Values estimated by a neural network for real and hypothetical materials (not simulated directly):

At the ML-r2SCAN+rVV10 level, monoclinic Ba3 Bi3 Zr1 (space group P2<sub>1</sub>/c, No. 14) shows a predicted change in band gap per unit volumetric strain of 0.46 eV. According to ML-r2SCAN meta-GGA, NaCd2CrS4 (space group I-42m) has a max. energy harvesting FoM of 2.13 GPa. At the ML-r2SCAN meta-GGA level, tetragonal Ga1 In1 Mg1 O4 (space group I-4, No. 82) (temp. 300 K) shows a v<sub>median</sub> of heat-carrying phonons of 3.04 km/s. According to ML-r2SCAN shifted to the HSE06 gap, trigonal Cs1 F6 Sb1 Sn1 (space group P3, No. 143) has a refractive index for 589 nm light polarised normal to the c axis of 1.72.